Estimates, from a fitted model

Columns: ML-estimated mean atomic volume [Å^3]; ML-estimated Debye temperature [K]
LaGeH3SeO7 | 11.66, 355
FeI2.97O0.03 | 36.4, 120
CuV2H8CN2S5 | 12.96, 308
Na2GaSi3HO9 | 12.61, 471
CsHgGe3S3N3 | 21.0, 230
Ce3Si3Ni4Pt4 | 16.82, 246
NiPZr | 14.12, 448
GdNi5Sb3 | 16.52, 297
MnFe2Ge2 (I4/mmm) | 13.59, 366
Li8In2Ge6H8C4S4O15 | 13.09, 328
LiInI2O7 | 14.69, 263
H6VS2NO9 | 9.88, 372
Tb3InO | 22.0, 277
La2Fe3Si3O12 | 12.06, 470
Pr3Ge2Cl3O7 | 16.35, 352
Y2In6PdO8 | 15.71, 338